Estimated by a model fitted to DFT

According to estimated r2SCAN+rVV10, TiTc (110) covered by Zr2Se (010) has a work of separation per unit area of 3.44 J/m².
According to estimated r2SCAN+rVV10, Sb2AsS2 (20-1) covered by ErAs (100) (remark: this method failed a lab check: work of separation) has a work of separation per unit area of 0.64 J/m².
According to estimated r2SCAN+rVV10, R-3m PtTe(0001) on Fm-3m CeO2(111) (remark: this method failed a lab check: work of separation) has a work of separation per unit area of 0.59 J/m².
According to estimated r2SCAN+rVV10, Ni3Se2 (10-11) covered by Ca (100) has a work of separation per unit area of 1.95 J/m².
According to estimated r2SCAN+rVV10, AlInAs2 (112) [zincblende (110)] covered by monoclinic Al2O3 (100) has a work of separation per unit area of 0.38 J/m².
At the estimated r2SCAN+rVV10 level, Ti (0001) covered by TiAlN2 (001) [rock salt (100)] shows a work of separation per unit area of 3.74 J/m².
At the estimated r2SCAN+rVV10 level, Ba2ZrO4 (001) covered by Sn (110) (remark: this method failed a lab check: work of separation) shows a work of separation per unit area of 0.65 J/m².
According to estimated r2SCAN+rVV10, BaTi2O5 (10-1) covered by MnPd (110) (remark: this method failed a lab check: work of separation) has a work of separation per unit area of 1.42 J/m².
At the estimated r2SCAN+rVV10 level, TaNi3 (100) covered by Ir (100) shows a work of separation per unit area of 5.67 J/m².
According to estimated r2SCAN+rVV10, rhombohedral Ga2O3 (0001) covered by Pd (111) (remark: this method failed a lab check: work of separation) has a work of separation per unit area of 1.76 J/m².
At the estimated r2SCAN+rVV10 level, Nb3Au (110) covered by Li (110) shows a work of separation per unit area of 2.27 J/m².
According to estimated r2SCAN+rVV10, Ca2PI (10-14) covered by TaC (100) (remark: this method failed a lab check: work of separation) has a work of separation per unit area of 0.72 J/m².
According to estimated r2SCAN+rVV10, Li (110)/LiTaO3 (10−10) (remark: this method failed a lab check: a work of adhesion's change between two substrates) has an interface separation energy of 1.49 J/m².
At the estimated r2SCAN+rVV10 level, AlP (111)B covered by Co2FeAl (111) (remark: this method failed a lab check: work of separation) shows a work of separation per unit area of 3.14 J/m².
According to estimated r2SCAN+rVV10, LiZn (100) covered by Hf2S (0001) has a work of separation per unit area of 2.53 J/m².
According to estimated r2SCAN+rVV10, InSb (110) covered by Ca4Sb2O (001) has a work of separation per unit area of 0.43 J/m².
At the estimated r2SCAN+rVV10 level, Ta2Te3 (20-1) covered by LaZn (111) shows a work of separation per unit area of 1.33 J/m².
At the estimated r2SCAN+rVV10 level, SrHg (111) covered by YPt2 (111) shows a work of separation per unit area of 2.43 J/m².
At the estimated r2SCAN+rVV10 level, HfC (100) covered by SmRh (100) shows a work of separation per unit area of 3.21 J/m².
At the estimated r2SCAN+rVV10 level, ZnAl2Te4 (100) covered by FeAs2 (101) shows a work of separation per unit area of 0.61 J/m².
According to estimated r2SCAN+rVV10, Pd3Sn (111) covered by NiS (10-11) has a work of separation per unit area of 1.96 J/m².
At the estimated r2SCAN+rVV10 level, I4/mcm Co2B(101) on P63/mcm Zr5Si3(0001) shows a work of separation per unit area of 4.13 J/m².
According to estimated r2SCAN+rVV10, SrHg (100) covered by Ir2Si (001) has a work of separation per unit area of 2.86 J/m².
According to estimated r2SCAN+rVV10, Fm-3m Pd(111) on P42/mnm TiO2(101) (remark: this method failed a lab check: work of separation) has a work of separation per unit area of 1.38 J/m².
At the estimated r2SCAN+rVV10 level, LaTe (100) covered by Mo3Ga (100) shows a work of separation per unit area of 1.95 J/m².
According to estimated r2SCAN+rVV10, V3Ge (100) covered by TaAs (103) has a work of separation per unit area of 3 J/m².
According to estimated r2SCAN+rVV10, GaSb (111)A covered by ZnTe (111)B has a work of separation per unit area of 1.22 J/m².
At the estimated r2SCAN+rVV10 level, AgAlSe2 (110) covered by ThSe (100) (remark: this method failed a lab check: work of separation) shows a work of separation per unit area of 0.97 J/m².
At the estimated r2SCAN+rVV10 level, Im-3m Li(110) on Fm-3m RbH(100) (remark: this method failed a lab check: work of separation) shows a work of separation per unit area of 0.38 J/m².
At the estimated r2SCAN+rVV10 level, Ca (110) covered by Pt3Ge (112) shows a work of separation per unit area of 3.85 J/m².
According to estimated r2SCAN+rVV10, K2S3 (100) covered by NiSb2 (010) (remark: this method failed a lab check: work of separation) has a work of separation per unit area of 0.51 J/m².
According to estimated r2SCAN+rVV10, AlGaAs2 (100) [zincblende (110)] covered by SrTiO3 (110) has a work of separation per unit area of 1.7 J/m².